About these data: all values are estimated by a machine-learned model of the named method and are neither calculated nor measured. Some random noise has been added.

ML-predicted HSE06 predicts the neutral-state binding energy for the selenium-on-S substitution and the scandium-on-Mo substitution in adjacent positions in the 1L-MoS$_2$ lattice to be 0.3 eV.
For Br on Si's site next to Ni on Ge's site in zinc-blende SiGe (F-43m, an ordered alloy), the binding energy (positive if they attract) (between neutral defects) expected from ML-predicted HSE06 is about 1.7 eV.
The table lists the ML-predicted HSE06 total binding energy (energy released on assembling the neutral cluster from isolated neutral defects) for a complex of one vacancy and one S and three C on adjoining lattice sites in diamond-cubic germanium as 3.1 eV.
The ML-predicted r2SCAN functional places the interfacial segregation energy for an extra ruthenium atom between lattice sites at the buried interface of ZrC-covered Si (111) (remark: an idealized interface) at about -2.0 eV.
Method: ML-predicted HSE06; property: binding energy for neutral defects (isolated defects minus complex); structure: the vacancy–W complex (V_{O}–W_{Ge}) in quartz-type GeO2; value: 1.62 eV.
Note that the ML-predicted HSE06 incremental interstitial binding energy for the defect in Si made by adding interstitial zirconium to the Bi4V cluster (remark: all defects neutral) is 0.7 eV.
Entry for the Sb(Sn)–Pt(i) pair in rutile SnO2: ML-predicted HSE06 binding energy (neutral pair from neutral constituents, > 0 is attractive) = -0.12 eV.
We consider the (Mn_Ge–S_O) defect complex in tetragonal GeO2, for which the ML-predicted HSE06 binding energy of the complex for neutral defects (positive if bound) is 1.7 eV.
The relaxed interfacial work of separation that ML-predicted r2SCAN+rVV10 assigns to Sr (001) in contact with Ti-ended Ti$_5$Si$_3$ (0001) across an interface containing hydrogen at a dose of 2.1e14 cm^-2 (remark: this method has passed no lab check, and failed one on pairs that react) is about 1.3 J m-2.
Using ML-predicted r2SCAN, we find that the work of separation for Cu (111) deposited over 3.7e14 nitrogen atoms per square centimetre on Mo$_2$N (001) (remark: not checked against measurements) is about 1.5 J m-2.
For reference, the ML-predicted r2SCAN best-site segregation energy (interface minus semiconductor interior) for an interface between PdTe and Si (111) containing substitutional tellurium (remark: an idealized interface) is -1.3 eV.
